According to ML-r2SCAN meta-GGA, a neutral vacancy on the O sublattice in YRu3Ti4O12 in Im-3, cubic (O-rich) has an E_f of 4.5 eV. According to ML-r2SCAN+U, KNaNiO2 in Cccm, orthorhombic has a conduction-band effective mass of 6 m₀. At the ML-r2SCAN meta-GGA level, the (010) surface of Ge2S in Cmcm shows a surface energy of 0.1 J m⁻². According to an ML model of the study of a defect (r2SCAN+rVV10, against HSE06's band edges), Zr incorporated on the Nb sublattice in NbSe2Cl2 in P-1, triclinic (remark: further charges may be stable) has a formation energy of the defect with the Fermi level at mid-gap, under growth conditions that favour it of 0.6 eV. At the ML-r2SCAN with HSE06's shift level, amorphous lanthanum yttrium strontium oxynitride (La0.52Y0.38Sr0.1O1.055N0.264) (remark: a learned potential made the glass; this method failed a lab check) shows a predicted Tauc gap of 3.1 eV. According to ML-r2SCAN and r2SCAN+rVV10, ordered K0.8Na1.2SnAs2 in Ibam, orthorhombic has a static dielectric constant κ of 14. According to ML-r2SCAN meta-GGA, a (111) slab of Rb4TeO5 in P4_2/mnm, tetragonal has a surface energy of 0.4 J m⁻². At the ML-r2SCAN meta-GGA level, the (132) surface of LiYSc2S4 in Cmmm shows a surface energy of 0.6 J m⁻².